A fitted model's guesses for materials that may not exist

When (Eu,Yb)Ox-inserted amorphous SiO2/HfO2 (inserted cations: 75% Eu, 25% Yb) is calculated with ML-r²SCAN (remark: a learned potential made the glass; this method failed a lab check; the HfO2 is largely crystalline), the ΔVth is -0.37 V.
When (Sr,Al)Ox-inserted amorphous SiO2/HfO2 (inserted cations: 75% Sr, 25% Al) is calculated with ML-r²SCAN (remark: a learned potential made the glass; this method failed a lab check; the HfO2 is largely crystalline), the ΔVth is -0.89 V.
When (P,In)Ox-inserted amorphous SiO2/HfO2 (inserted cations: 75% P, 25% In) is calculated with ML-r²SCAN (remark: a learned potential made the glass; this method failed a lab check; the HfO2 is largely crystalline), the ΔVth is -0.39 V.
When (Hg,Zr)Ox-inserted amorphous SiO2/HfO2 (inserted cations: 50% Hg, 50% Zr) is calculated with ML-r²SCAN (remark: a learned potential made the glass; this method failed a lab check; the HfO2 is largely crystalline), the ΔVth is -0.56 V.